amorphous As5Ge8In87
functional: ML-r2SCAN+rVV10
remark: a learned potential made the glass
density ρ: 6.50 g/cc

InNHCl (Pmn21)
functional: ML-HSE06+D3
predicted band gap E$_{g}$: 2.98 eV

Ca$_{6}$CoPt (P$\bar{3}$1c, No. 163)
functional: ML-r²SCAN
predicted band gap E$_{g}$: 0.00 eV

(01$\bar{1}$2)-oriented GeC surface (P$\bar{3}$m1, No. 164)
functional: ML-r²SCAN
γ$_{surf}$: 1.93 J/m²

amorphous Zr59Ti26La15 oxide
functional: ML-r²SCAN
remark: a learned potential made the glass
ε(0): 24.9

Al$_{0.5625}$In$_{0.4375}$As/In$_{0.875}$Ga$_{0.125}$As$_{0.9375}$P$_{0.0625}$ heterojunction (substrate: GaSb(001))
functional: ML-HSE06+SOC
remark: this method failed a lab check
valence band offset ΔE$_{v}$ (positive if lower in In$_{0.875}$Ga$_{0.125}$As$_{0.9375}$P$_{0.0625}$): -0.13 eV

CuZn(110)/orthorhombic perovskite-type YAlO$_{3}$(001)
functional: ML-r2SCAN+rVV10 with HSE06 band edges
n-SBH: 3.48 eV

Li$_{3}$Co$_{2}$InO$_{6}$ (C2/m, No. 12)
functional: ML-r2SCAN+U
ε$_{s}$: 15.1

Hf$_{3}$Sc$_{6}$Be$_{6}$Co$_{5}$ (Cm, No. 8)
functional: ML-r²SCAN
free-carrier plasma frequency: 2.01 eV

Rb2LiNbSe4 (Fddd)
functional: ML-r2SCAN+rVV10
predicted band gap E$_{g}$: 2.08 eV

Cd(0001) on V-ended SrVO3(001) (cubic perovskite structure)
functional: ML-r2SCAN+rVV10
remark: this method failed a lab check
ideal work of separation (W$_{sep}$): 0.74 J/m²

RhPd$_{2}$Au (R$\bar{3}$m, No. 166), (Pd_Au + Au_Pd) defect complex, charge: 0
functional: ML-r²SCAN
site-exchange energy for two neighboring atoms: 0.15 eV